ML estimates.

monoclinic Zn2NiSbO6 (P21/m); ML-r²SCAN+U shifted to the HSE06 gap; n_∞ 2.5
MnHfF6 (R-3); ML-r²SCAN+U shifted to the HSE06 gap; n_∞ 1.45
orthorhombic BaMgS2 (Pnma); ML-r²SCAN+rVV10 shifted to the HSE06 gap; n_∞ 2.1
TiSrF6 (P-1); ML-r²SCAN+U shifted to the HSE06 gap; n_∞ 1.58
monoclinic GaAl2CrTe6 (C2/c); ML-r²SCAN shifted to the HSE06 gap; n_∞ 3.5
CaPtF6 (P-1); ML-r²SCAN shifted to the HSE06 gap; n_∞ 1.58
orthorhombic Gd2SbF3 (Ibam); ML-r²SCAN shifted to the HSE06 gap; n_∞ 2.8
Ge5H6O7U (P21); ML-r²SCAN+rVV10 shifted to the HSE06 gap; n_∞ 1.9
Cs2MnHgBr6 (R-3); ML-r²SCAN+U+rVV10 shifted to the HSE06 gap; n_∞ 2.1
Sr8La4Al3InO20 (Cmc21); ML-r²SCAN shifted to the HSE06 gap; n_∞ 1.9
C9H18Se2O (P1); ML-r²SCAN+rVV10 shifted to the HSE06 gap; n_∞ 1.7
triclinic Ba4Hf4SbP7 (P-1); ML-r²SCAN+rVV10 shifted to the HSE06 gap; n_∞ 3.6